# Values estimated by a neural network for known or invented materials (not calculations)

At the ML-r2SCAN shifted to the HSE06 gap level, KPa2YO8 (space group F222) shows a refractive index at long wavelengths of 2.03.

According to ML-r²SCAN, LuNiZrC (space group P4/nmm) has a mean sound speed of 3.13 km/s.

At the ML-r2SCAN+rVV10 level, ordered Sn0.5Si0.5Se2 (space group P-42c) (T = 300 K) shows a lattice thermal conductivity (c) of 1.62 W/(m K).

According to ML-r²SCAN, SrPdAl2Si (space group Imm2) has an interband ε2 (1 eV) of 16.9.

At the ML-r²SCAN level, La2Mg2Sb2N (space group Pm) shows a resistivity times mean free path along worst axis of 132 ×10⁻¹⁶ Ω m².

According to ML-r²SCAN, InSn2AsPt6Se2 (space group C2/m) has a formation energy with spin-orbit coupling of -0.40 eV/atom.

At the ML-r²SCAN level, Mg3Cu2Ag15SbAu2 (space group R-3m) shows a rms Fermi velocity of 8.4 ×10⁵ m/s.

According to ML-r²SCAN, Sc3ZrCu2 (space group P4/mmm) has a hydrostatic bulk modulus of 84 GPa.

According to ML-r²SCAN, Ba2Ni2Cu (space group Immm) has a least unscreened plasma energy over polarisations of 2.34 eV.

According to ML-r²SCAN, Co2Zn (space group I4/mmm) has an interband ε2 (0.5 eV) of 40.4.

At the ML-r2SCAN with spin–orbit coupling level, AlCr2VO6 (space group R3) shows a r2SCAN gap with the coupling of 1.08 eV.

At the ML-r2SCAN+rVV10 level, ordered Ga1.5Al0.5S3 (space group Cmc21) shows a distance to the next conduction band of 0.18 eV.